Machine-learning estimates, not calculations

4H-SiC, Ga_{C}–Sc_{Si} complex by ML-hybrid DFT (HSE06) -> E_b (energy released on pairing) for Ga_{C}²⁺ + Sc_{Si}⁰ -> (Ga_{C}-Sc_{Si})²⁺ 1.53 eV
β-Ga₂O₃, Ga_{O}–Oᵢ complex by ML-hybrid DFT (HSE06) -> E_b (energy released on pairing) for Ga_{O}¹⁺ + Oᵢ⁰ -> (Ga_{O}-Oᵢ)¹⁺ 3.24 eV
2H-WS₂ (P6₃/mmc), Al_{W}–Br_{S} complex by ML-predicted hybrid DFT (HSE06) -> E_b (energy released on pairing) for E_F at the CBM 1.69 eV
HfZrO₄ (Pc), Feᵢ–Hᵢ complex, atomically ordered alloy by ML-predicted hybrid DFT (HSE06) (remark: shallow levels aren't counted) -> (3+/2+) level relative to the valence band maximum 2.45 eV
cubic Y₂O₃ (Ia3̄), C_{O}–Ti_{Y} complex by surrogate hybrid DFT (HSE06) -> E_b (energy released on pairing) for C_{O}⁴⁺ + Ti_{Y}¹⁺ -> (C_{O}-Ti_{Y})⁵⁺ 0.48 eV
α-GaN, Cd_{Ga}–Cuᵢ complex by ML-estimated hybrid DFT (HSE06) -> E_b (energy released on pairing) for neutral defects 3.54 eV
CaF2 (Fm-3m), Re on Ca's site next to a vacancy of F by surrogate hybrid DFT (HSE06) -> E_b (energy released on pairing) for Re_{Ca}⁰ + Vac_{F}⁰ -> (Re_{Ca}-Vac_{F})⁰ 1.17 eV
diamond cubic Si, Mnᵢ–Siᵢ complex by estimated hybrid DFT (HSE06) (remark: shallow levels aren't counted) -> (0/1-) level relative to the valence band maximum 1.13 eV
monoclinic ZrO₂, Cl_{O}–Mn_{Zr} complex by ML-hybrid DFT (HSE06) (remark: shallow levels aren't counted) -> (2+/1+) level relative to the valence band maximum 0.79 eV
C54 TiSi₂ (Fddd), migration of the Te_{Ti}–Vac_{Ti} pair by surrogate DFT (r2SCAN) -> migration barrier 4.13 eV
zinc-blende InP (F-43m), Cl on P's site next to W on In's site by surrogate hybrid DFT (HSE06) -> E_b (energy released on pairing) for Cl_{P}⁰ + W_{In}¹⁺ -> (Cl_{P}-W_{In})¹⁺ 0.94 eV
m-HfO₂, Vac_{O}–Kᵢ complex by surrogate hybrid DFT (HSE06) (remark: shallow levels aren't counted) -> (1+/0) level relative to the valence band maximum 4.82 eV